Surrogate-model predictions

According to ML-predicted r2SCAN meta-GGA, Bᵢ diffusion in InGaAs₂ (P4̄m2) (ordered zinc-blende, singly negative) has a migration barrier of 1.04 eV. According to ML-HSE06 hybrid DFT, vacancy-mediated lithium diffusion on the silicon sublattice in silicon (Fd3̄m) (diamond-cubic, net charge 0) has a migration barrier of 1.5 eV.